Please note that all values here are machine-learned estimates of the indicated method's results, not actual calculations or measurements. Some random noise has been added.

When the Cu(111)/Ti-terminated Ti<sub>2</sub>SC(0001) (211 MAX type) junction incorporating 1.1e15 hydrogen atoms per square centimetre (remark: this method has passed no lab check, and failed one on pairs that react) is treated with surrogate r2SCAN+rVV10, the relaxed work of separation is 2.1 J/m2.
In surrogate r2SCAN meta-GGA, the relaxed separation work (lower of the values for leaving the impurity on the film or on the substrate) associated with Sb(0001) deposited over titanium at 9.0 atoms per nm² on ZnO(10-10) (wurtzite type) (remark: not checked against measurements) is 1.07 J/m2.
This section concerns ZrO<sub>2</sub>(111) (baddeleyite structure) coated with Cr(110), with nitrogen at 10.1 atoms per nm² at the boundary (remark: not checked against measurements), whose relaxed separation work (lower of the values for leaving the impurity on the film or on the substrate) in surrogate r2SCAN meta-GGA is about 0.83 J/m2.
The relaxed film-substrate work of separation obtained with surrogate r2SCAN+rVV10 for the Mo(110)/TaN(001) (rock salt structure) interface after the addition of sulfur impurities at 4.2e14 cm⁻² (remark: this method has passed no lab check, and failed one on pairs that react) is 1.87 J/m2.
Property: relaxed work of separation (cost per unit area of detaching the film, with the impurity on the more favourable face); system: the Ir(111)/TaN(001) (rock salt structure) stack with an amount of fluorine equivalent to 0.47 ML between the layers (remark: not checked against measurements); surrogate r2SCAN meta-GGA value: 0.7 J/m2.
Q: What is the surrogate r2SCAN meta-GGA work of separation for the interface between RuAl(110) and MoC(10-10) (tungsten carbide type) containing 4.1 atoms/nm² of boron (remark: not checked against measurements)? A: 3.50 J/m2.
The entry for an interface holding sulfur at a dose of 6.3e14 cm^-2 between Ga(010) and ZrO<sub>2</sub>(110) (polar orthorhombic hafnia structure) (remark: not checked against measurements) records the surrogate r2SCAN meta-GGA relaxed work of adhesion as about 0.98 J/m2.
The table lists the surrogate r2SCAN meta-GGA work of separation after relaxation for the Pd(001)/HfO<sub>2</sub>(-111) (baddeleyite structure) interface with silicon at a coverage of 0.94 ML (remark: not checked against measurements) as about 0.6 J/m2.
In the case of Ru(0001) on PbO(001) (litharge type) with 1.4e15 sulfur atoms per square centimetre where the two meet (remark: not checked against measurements), the relaxed work of separation (cost per unit area of detaching the film, with the impurity on the more favourable face) from surrogate r2SCAN meta-GGA is about 0.1 J/m2.
What does surrogate r2SCAN meta-GGA give for the interfacial work of separation of Co(0001) on ZrO<sub>2</sub>(101) (tetragonal zirconia structure) with nitrogen at 0.11 monolayer coverage where the two meet (remark: not checked against measurements)? 1.07 J/m2.
Our surrogate r2SCAN meta-GGA estimate of the relaxed film-substrate work of separation for an overlayer of TiAl(101) on HfO<sub>2</sub>(210) (polar orthorhombic hafnia structure) with silicon at a coverage of 0.81 ML at the buried interface (remark: not checked against measurements) is 1.00 J/m2.
